orthorhombic FeLi2P4S12 (space group Pnna, no. 52) was studied in ML-HSE06, where its largest atomic magnetic moment equals 3.62 Bohr magnetons.